Estimated by a model fitted to DFT

Te on C's site next to Zn on C's site in 4H-SiC (P63mc) was studied in ML-HSE, where its E_bind (neutral defects, positive = bound) equals 3.68 eV.